Estimates, from a fitted model

# ML-estimated volume per atom [Å³]; ML-estimated thermal conductivity κ [W m⁻¹ K⁻¹]; ML-estimated Debye temperature [K]
monoclinic NaSe3Bi2Cl (P2_1/m): 27.3 0.53 167
InCdRu: 19.13 11.9 261
YbPRh: 16.63 7.3 253
Ca6As4TeO15: 14.30 1.71 395
NdNbPO: 16.90 7.8 359
Co2Cl13C6Na7OF5: 20.9 1.13 212
P-1 H4PtSn2Cl2: 18.59 1.44 158
RbTi4BiS4N4: 17.40 2.03 328
In2Hg2Te2Se3: 30.2 0.61 144
Sr2NdGa3O8: 14.53 2.24 405
Ni0.3Co2.7H: 8.69 27.1 469
KBa3Ca3.88Mg0.12V7Cu3O28: 14.23 1.96 386
Li5ZnH3BrN2O2: 11.50 2.37 395
triclinic Lu2MoS3O12 (P-1): 13.17 1.84 310
CsCu2H2C3In3O: 17.74 2.27 231
MnTe2ClO5: 16.09 1.56 269
Tb16B4I23: 32.9 0.70 148
Cs2ZnI4: 47.1 0.478 95.2
SiSSe: 26.3 4.56 187
SbPIr: 18.25 16.7 393
Nd3ONS2: 20.7 2.15 289
monoclinic Ba3Ge4Sn2 (P2_1/c): 30.6 2.97 230
Al12SiO20: 10.01 7.4 843
Cs2SO3: 22.6 0.91 181
As3Ba5ClO9: 20.1 1.31 255
RuBW: 11.53 21.6 421
F-43m MgScAlSn: 20.6 33.4 371
Sb2S0.08Se2.92: 27.0 0.85 174
La2CoCu2W2O12: 11.99 2.26 370
Li2TiMo3O12: 12.50 2.11 393
Ba2La2Co4Te11: 28.1 1.00 187
orthorhombic Cs0.98K0.02Tm2Cu3Se5 (Cmcm): 23.5 0.90 209